Estimates, from a fitted model

# ML-estimated Debye temperature Θ_D [K]; ML-estimated H_V [GPa]; ML-estimated highest optical phonon frequency [cm⁻¹]
YPtP, 287, 5.9, 305
SnGe2, 289, 4.63, 267
Ca0.92Sr0.08Cu1.86As2, 274, 2.56, 223
Fe0.46Ni0.54, 431, 1.63, 279
Zr0.95Hf0.05As1.59Se0.39, 351, 5.0, 265
Ar0.2Ta0.8, 257, 7.4, 319
Rb3Nd3P4Se16, 173, 1.78, 435
EuCu2SnS2Se2, 223, 2.25, 317
Li2HgCl4, 179, 0.54, 333
Ti5As4O20, 475, 6.5, 997
PO, 298, 3.39, 1018
In0.3Pd0.7 (space group Fm-3m, no. 225), 249, 4.00, 209
NiGaGe, 345, 5.4, 249
Na0.85Al0.98Si1.15Ga0.014, 380, 2.84, 438
CsGe3Se5, 156, 1.30, 304
La4Ce3Sb6Au5, 207, 2.68, 169
As0.3Au0.7, 151, 1.74, 196
CoTaSe3 (space group C2/m, no. 12), 210, 3.09, 286
Ho0.97Tm0.03CuSb2, 213, 2.44, 188
Hg5AgPb3, 98.1, 0.80, 122
CsFe1.8Yb0.2S3 (space group Cmcm, no. 63), 208, 1.90, 431
BiCa3Ru4O12, 451, 11.1, 675
K3Ho14Mg20, 233, 1.68, 237
Ag3SbSe4 (space group I-42m, no. 121), 158, 0.98, 229